Estimates from a network trained on simulations for materials that may not exist:

With ML-r2SCAN meta-GGA, we obtain for a-Zn–In–Sn–O (19.3 at.% Zn, 18.9 at.% In, 4.7 at.% Sn and 57.1 at.% O) (remark: a learned potential made the glass) a total dielectric constant (electronic + ionic) of 15.

Calculations on the ZnGa2O4 (001) (spinel type)–Zn (0001) interface with ML-r2SCAN+rVV10 with HSE06 band edges yield a Schottky barrier Φn of 0.8 eV.

With ML-r2SCAN meta-GGA, we obtain for Sc3PIr2 (Cmmm) an enthalpy of formation of -1.2 eV/atom.

Calculations on GaNb2Ir (P4/mmm) with ML-r2SCAN meta-GGA yield a plasma frequency ωp of 6.0 eV.

With ML-r2SCAN+rVV10, we obtain for a-Bi–Ge–O (23.9 at.% Bi, 13.4 at.% Ge and 62.7 at.% O) (remark: a learned potential made the glass) a mass per unit volume of 7.3 g/cm3.

Calculations on Mn on Mg's site in AgMg2InTe4 (I-42m) with ML-HSE06 hybrid DFT (remark: further charges may be stable) yield a trap level Et − Ev (0/+) of 0.0 eV.

Calculations on Hf4Zr7Al2Ni (R-3) with ML-r2SCAN meta-GGA yield a bulk modulus of 104 GPa.

Calculations on SrCdZnSbAs (Cmc21) with ML-r2SCAN+rVV10 yield an average electron effective mass of 0.18 m0.

With ML-r2SCAN meta-GGA, we obtain for Pb26HgS27 (Fm-3m) an electronic contribution to the dielectric constant from r2SCAN of 14.

With ML-r2SCAN meta-GGA, we obtain for an amorphous SiO2–HfO2 dielectric stack incorporating a layer of P–Sc–O with cation fractions of 75% P and 25% Sc (remark: a learned potential made the glass; this method failed a lab check; the HfO2 is largely crystalline) a change in threshold voltage of -0.39 V.

Calculations on Li2AlP2S7 (P1) with ML-r2SCAN meta-GGA yield a bulk modulus of 21 GPa.

With ML-r2SCAN meta-GGA, we obtain for TaNiIr6 (Fmmm) a plasma frequency ωp of 4.8 eV.

With ML-r2SCAN meta-GGA, we obtain for the (0001) surface of Sc3Ta6C8 (R-3) a workfunction of 3.7 eV.

Calculations on the single-layer SnS2/Ag (100) interface with ML-r2SCAN+rVV10 yield an unrelaxed W_sep of 0.9 J m-2.

With ML-r2SCAN meta-GGA, we obtain for PbBi6O4(AsO4)4 (P-1) a bulk modulus of 61 GPa.

Calculations on Sr3Hf2O7 (I4/mmm) with ML-r2SCANh yield a low-frequency dielectric constant of 46.

Calculations on C9H11BSe4 (P-4m2) with ML-HSE06 hybrid DFT yield an estimated band gap of 3.1 eV.

With ML-r2SCAN+rVV10, we obtain for Sc6Bi2TeSe3 (C2/m) a shear modulus G of 44 GPa.

With ML-r2SCAN+rVV10 with HSE06 band edges, we obtain for the point defect Al_Si in Ag2CdSiTe4 (I-42m) (remark: further charges may be stable) a trap level Et − Ev (-/0) of 0.0 eV.

Calculations on the point defect Va_La in LaSe2 (Pnnm) with ML-r2SCAN with HSE06 band edges (remark: further charges may be stable) yield a trap level Et − Ev (0/+) of 0.1 eV.

Calculations on a (103)-oriented surface of BaSc2Sn2 (I4/mmm) with an ML model of the study of adsorption in HSE06+D4 (starting from r2SCAN's structures) yield an energy of adsorption of CO from the D4-corrected HSE06 hybrid functional of -1.8 eV.

With ML-HSE06 hybrid DFT, we obtain for the point defect O_P in RuP2 (Pnnm) (remark: further charges may be stable) a trap level Et − Ev (-/0) of 1.0 eV.

With ML-r2SCAN meta-GGA, we obtain for Cs7MgSr4Br24 (Cm) a shear modulus G of 6 GPa.

With ML-r2SCAN+rVV10 with HSE06 band edges, we obtain for the LiTaO3 (11−20) (lithium niobate type)–Pb (111) interface a Schottky barrier Φn of 0.9 eV.

Calculations on a single iridium impurity atom in Ta (Im-3m) with ML-r2SCAN meta-GGA yield an enthalpy of solution from the pure element of -1.9 eV.

With ML-HSE06 hybrid DFT, we obtain for K3Mn2SbO9 (P-1) an estimated band gap of 3.3 eV.

Calculations on the point defect P_i in Cu2HgSiTe2Se2 (C2) (at the chemical potential limit most favorable to the defect) with ML-r2SCAN+rVV10 with HSE06 band edges (remark: further charges may be stable) yield a formation energy with the Fermi level at midgap of 2.3 eV.

Calculations on the crystalline Mo3W/amorphous Al2O3 interface, with 2 O/nm² at the interface with ML-r2SCAN meta-GGA (remark: a learned potential made the glass; this method failed a lab check) yield a Φm,eff of 4.3 eV.

Calculations on a (112)-oriented surface of Ba5Si2N6 (C2/c) (from the bulk band edges) with ML-r2SCAN meta-GGA yield a valence band maximum below the vacuum level of 1.7 eV.

With ML-r2SCAN+rVV10, we obtain for Ga4Sn13GeSb3Se17 (Amm2) a shear modulus G of 20 GPa.

With ML-r2SCAN with HSE06's shift, we obtain for a-InWGeSb (atomic ratio In:W:Ge:Sb = 32:22:18:28) (remark: a learned potential made the glass; this method failed a lab check) an estimated band gap energy by the Tauc method of 1.0 eV.

Calculations on F-43m InP(110) on R-3m NaLuS2(10-14) with ML-r2SCAN+rVV10 with HSE06 band edges yield a valence band step from NaLuS2 to InP of 1.1 eV.